Crystal, Symmetry, Functional, Energy gain of the FM state over the most stable alternative spin configuration [meV per magnetic atom]
NiPtS4, "P2/m, #10", ML-r2SCAN+rVV10, -8